## InOs on amorphous ZrO2 with 2 O/nm² between them
ML-DFT-r2SCAN results
remark: a learned potential made the glass
unrelaxed work of separation: 1.50 J m-2

## crystalline OsPt on amorphous HfO2
ML-DFT-r2SCAN results
remark: a learned potential made the glass
unrelaxed work of separation: 1.60 J m-2